Properties predicted by machine learning for materials that may not exist.

* In$_4$W$_6$N$_9$ (R3, No. 146): ML-r2SCAN rms Fermi velocity 3.4 ×10⁵ m/s
* Zr3ScSi2Ag2 (Pmm2): ML-r2SCAN rms Fermi velocity 2.7 ×10⁵ m/s
* Mg3Al8InAg32 (Cmcm): ML-r2SCAN rms Fermi velocity 9 ×10⁵ m/s
* Y$_2$HfGa$_3$Ge$_6$Ir$_4$Pd$_3$ (C2, No. 5): ML-r2SCAN rms Fermi velocity 3.8 ×10⁵ m/s
* ScSe$_2$Ir$_4$Zn (R$\bar{3}$m, No. 166): ML-r2SCAN rms Fermi velocity 4.6 ×10⁵ m/s
* Cr3RhGa (P-6m2): ML-r2SCAN rms Fermi velocity 2.5 ×10⁵ m/s
* Sr$_3$Cu$_2$Zn$_4$ (C2/m, No. 12): ML-r2SCAN rms Fermi velocity 5.9 ×10⁵ m/s
* V$_6$PtAu (Pm$\bar{3}$, No. 200): ML-r2SCAN rms Fermi velocity 1.6 ×10⁵ m/s
* Ba2PdZn (P21/m): ML-r2SCAN rms Fermi velocity 3.8 ×10⁵ m/s
* Al$_5$RuRh$_4$ (P4/mmm, No. 123): ML-r2SCAN rms Fermi velocity 7.3 ×10⁵ m/s
* LaAu14Zn (P213): ML-r2SCAN rms Fermi velocity 5.9 ×10⁵ m/s
* Zn3Ga6FeCo8 (Ia-3d): ML-r2SCAN rms Fermi velocity 3.7 ×10⁵ m/s
* Hf$_5$AuSb$_3$ (P6$_3$/mcm, No. 193): ML-r2SCAN rms Fermi velocity 4.2 ×10⁵ m/s
* ThCo$_2$Si$_2$ (P4/nmm, No. 129): ML-r2SCAN rms Fermi velocity 3.6 ×10⁵ m/s
* Zr$_4$PdAg (Cmmm, No. 65): ML-r2SCAN rms Fermi velocity 4.5 ×10⁵ m/s
* Li$_7$Pb$_2$ (P$\bar{3}$m1, No. 164): ML-r2SCAN rms Fermi velocity 7.2 ×10⁵ m/s
* La3Sn4 (P4/mmm): ML-r2SCAN rms Fermi velocity 4.0 ×10⁵ m/s
* Co2InNd (Pmma): ML-r2SCAN rms Fermi velocity 3.0 ×10⁵ m/s
* Lu$_3$Se$_2$S (P$\bar{3}$m1, No. 164): ML-r2SCAN+rVV10 rms Fermi velocity 7.6 ×10⁵ m/s
* YAgZn (C2/m, No. 12): ML-r2SCAN rms Fermi velocity 4.6 ×10⁵ m/s
* GaPt$_2$Mg$_6$ (C2/m, No. 12): ML-r2SCAN rms Fermi velocity 8 ×10⁵ m/s
* Er$_5$Tl$_3$ (I4/mcm, No. 140): ML-r2SCAN rms Fermi velocity 2.3 ×10⁵ m/s
* Th$_3$SbTe (Cmcm, No. 63): ML-r2SCAN+rVV10 rms Fermi velocity 3.5 ×10⁵ m/s
* Ti$_5$Ta$_4$Zr$_2$ (P$\bar{1}$, No. 2): ML-r2SCAN rms Fermi velocity 2.0 ×10⁵ m/s
* Ti$_6$Pt$_2$Se (P2$_1$/c, No. 14): ML-r2SCAN rms Fermi velocity 1.5 ×10⁵ m/s
* Mg$_3$Ga$_8$Ir$_{21}$Pd$_7$ (P3m1, No. 156): ML-r2SCAN rms Fermi velocity 4.1 ×10⁵ m/s
* CaHf$_2$Pd$_4$Zn (R$\bar{3}$m, No. 166): ML-r2SCAN rms Fermi velocity 4.8 ×10⁵ m/s
* La$_4$SnSiSe$_2$ (R$\bar{3}$m, No. 166): ML-r2SCAN+rVV10 rms Fermi velocity 3.9 ×10⁵ m/s
* Sr$_6$Mg$_2$ScIn$_6$Sn$_2$ (R3, No. 146): ML-r2SCAN rms Fermi velocity 3.3 ×10⁵ m/s
* Au$_2$Al$_7$N$_7$ (P3m1, No. 156): ML-r2SCAN rms Fermi velocity 6.3 ×10⁵ m/s
* Co$_4$RhTi$_5$ (P4/mmm, No. 123): ML-r2SCAN rms Fermi velocity 3.3 ×10⁵ m/s
* La2Ni3GaGe4 (P-4m2): ML-r2SCAN rms Fermi velocity 5.4 ×10⁵ m/s